Estimated by a model fitted to DFT

| Crystal | Method | Remark | Result |
|---|---|---|---|
| Ni₅Ge₃(110) on BaAu₂O₄(100) | ML-estimated r²SCAN+rVV10 | this method failed a lab check: work of separation | separation work 2.77 J/m^2 |
| Pm-3n Nb3Te(110) on P63/mmc Tc(10-10) | ML-estimated r²SCAN+rVV10 | - | separation work 4.96 J/m^2 |
| BaGeF₆(101̄0) on InBr(010) | ML-estimated r²SCAN+rVV10 | - | separation work 0.23 J/m^2 |
| I4/mmm TiAl3(112) on Fm-3m La(111) | ML-estimated r²SCAN+rVV10 | - | separation work 2.21 J/m^2 |
| Bi(0001)/Sn-terminated Ti₂SnC(0001) stack | ML-estimated r²SCAN+rVV10 | this method has passed no lab check, and failed one on pairs that react | ideal work of separation (W_sep) 0.65 J/m^2 |
| P21/c Ag2SiS3(10-1) on Pbam Ca2SnO4(010) | ML-estimated r²SCAN+rVV10 | - | separation work 0.85 J/m^2 |
| Sb₂Te₃(0001) on SnTe(111) | ML-estimated r²SCAN+rVV10 | - | separation work 0.45 J/m^2 |
| hexagonal NbN(101̄1) on BiTi₈O₇(010) | ML-estimated r²SCAN+rVV10 | - | separation work 3.2 J/m^2 |
| P63/mmc Ti(0001) on Fm-3m Ag(100) | ML-estimated r²SCAN+rVV10 | - | separation work 3.14 J/m^2 |
| Ag₃Sn(001) on hexagonal Co(101̄1) | ML-estimated r²SCAN+rVV10 | - | separation work 2.69 J/m^2 |
| LaZn₅(112̄1) on Pd₂B(010) | ML-estimated r²SCAN+rVV10 | - | separation work 2.88 J/m^2 |
| Pt₂Ge₃(100) on Rb₂Te(110) | ML-estimated r²SCAN+rVV10 | this method failed a lab check: work of separation | separation work 0.95 J/m^2 |
| Zr₃Te(110) on Co₂MnGa(110) | ML-estimated r²SCAN+rVV10 | - | separation work 3.99 J/m^2 |
| ZrSi₂(010) on MgSc₂S₄(110) | ML-estimated r²SCAN+rVV10 | this method failed a lab check: work of separation | separation work 1.6 J/m^2 |
| P63/mcm Ti5Si3(0001) on P-3m1 SnSe2(0001) | ML-estimated r²SCAN+rVV10 | this method failed a lab check: work of separation | separation work 3.55 J/m^2 |
| Fm-3m YH2(111) on P63/mmc Lu(0001) | ML-estimated r²SCAN+rVV10 | - | separation work 2.19 J/m^2 |
| Pnnm Pd2B(110) on Pm-3m ScPt(110) | ML-estimated r²SCAN+rVV10 | - | separation work 2.63 J/m^2 |
| P63/mmc Pt2Si3(0001) on P4/mcc TaTe4(100) | ML-estimated r²SCAN+rVV10 | - | separation work 1.02 J/m^2 |
| MgPd(100) on CuTe(001) | ML-estimated r²SCAN+rVV10 | - | separation work 1.35 J/m^2 |
| Ta₂N(0001) on Ni₃N(0001) | ML-estimated r²SCAN+rVV10 | - | separation work 6.15 J/m^2 |
| Cu₂GeTe₃(010) on YSi(010) | ML-estimated r²SCAN+rVV10 | - | separation work 1.49 J/m^2 |
| Pt₃Ge(101) on tetragonal MoO₂(101) | ML-estimated r²SCAN+rVV10 | - | separation work 2.11 J/m^2 |
| Fe₂B(001) on SiO₂(110) (I4̄2d) | ML-estimated r²SCAN+rVV10 | this method failed a lab check: work of separation | separation work 2.25 J/m^2 |
| ZrSi₂(010) on CaS(100) | ML-estimated r²SCAN+rVV10 | this method failed a lab check: work of separation | separation work 1.05 J/m^2 |
| Pnnm Ti2Se(010) on I4/m Ti4O5(101) | ML-estimated r²SCAN+rVV10 | - | separation work 3.08 J/m^2 |
| CrB₄(100) on Co₂Si(100) | ML-estimated r²SCAN+rVV10 | - | separation work 5.81 J/m^2 |
| Fm-3m Pt(100) on P4/mmm MnPt(101) | ML-estimated r²SCAN+rVV10 | - | separation work 4.43 J/m^2 |
| hexagonal CdSe(112̄0) on KAuO₂(011) | ML-estimated r²SCAN+rVV10 | - | separation work 0.36 J/m^2 |
| Cr(100) on BaHCl(001) | ML-estimated r²SCAN+rVV10 | this method failed a lab check: work of separation | separation work 0.29 J/m^2 |
| P4/mmm TaRu(101) on Aea2 Si2CN4(100) | ML-estimated r²SCAN+rVV10 | this method failed a lab check: work of separation | separation work 2.59 J/m^2 |
| SrTiO₃(100) on InSbS₃(001) | ML-estimated r²SCAN+rVV10 | - | separation work 0.51 J/m^2 |
| I4/mmm K2UO4(001) on Fm-3m PbS(111) | ML-estimated r²SCAN+rVV10 | - | separation work 0.28 J/m^2 |